Neural-network predictions for real and hypothetical materials (not simulated directly):

* Si–Al–O–N glass (27.4 at.% Si, 11.2 at.% Al, 41.2 at.% O and 20.3 at.% N): ML-r²SCAN (remark: a learned potential made the glass) E_form -2.26 eV/atom
* La20.2Ti16.5O63.3 glass: ML-r²SCAN (remark: a learned potential made the glass) E_form -3.30 eV/atom
* amorphous Sb60Ti40 oxynitride with 11% N: ML-r²SCAN (remark: a learned potential made the glass) E_form -2.03 eV/atom
* SiAsSbSe glass (atomic ratio Si:As:Sb:Se = 11:25:33:31): ML-r2SCAN+D3 (remark: a learned potential made the glass) E_form -0.07 eV/atom
* SiAsSbTe glass (atomic ratio Si:As:Sb:Te = 11:4:5:80): ML-r2SCAN+D3 (remark: a learned potential made the glass) E_form 0.08 eV/atom
* Sc–Si–O–N glass (26.9 at.% Sc, 12.1 at.% Si, 53.6 at.% O and 7.3 at.% N): ML-r²SCAN (remark: a learned potential made the glass) E_form -3.16 eV/atom
* amorphous Si82Al15Y3 oxide: ML-r²SCAN (remark: a learned potential made the glass) E_form -2.96 eV/atom
* SiS glass (atomic ratio Si:S = 27:73): ML-r2SCAN+D3 (remark: a learned potential made the glass) E_form -0.53 eV/atom
* amorphous Si45La36Sc19 oxide: ML-r²SCAN (remark: a learned potential made the glass) E_form -3.40 eV/atom
* amorphous Ge27Se51Te22: ML-r2SCAN+D3 (remark: a learned potential made the glass) E_form -0.10 eV/atom
* GaSiSe glass (atomic ratio Ga:Si:Se = 9:15:76): ML-r2SCAN+D3 (remark: a learned potential made the glass) E_form -0.27 eV/atom
* Si–Sc–La–O–N glass (20.2 at.% Si, 14 at.% Sc, 4.7 at.% La, 46.4 at.% O and 14.7 at.% N): ML-r²SCAN (remark: a learned potential made the glass) E_form -2.81 eV/atom